Machine-learning estimates, not calculations

When Ca on Al's site next to Ge on Al's site in θ-Al2O3 is calculated with surrogate HSE06, the binding energy in the neutral charge state is 5.35 eV.
We ran ML-estimated HSE06 on one Na atom in an interstitial position with interstitial Li as its nearest neighbour in beta-Si3N4 [P63/m] and found that its binding energy (positive if they attract) (Li_i(-1) + Na_i(+1) → Li_i–Na_i(0)) is 1.6 eV.
We ran surrogate HSE06 on substitutional Cr on the C sublattice beside Be substituting for Si in 4H-SiC and found that its neutral binding energy is 4.6 eV.
We ran ML-estimated HSE06 on a complex of Al replacing a Zr atom and a K_i interstitial in monoclinic ZrO2 [P21/c] and found that its charge-neutral pair binding energy is 5.21 eV.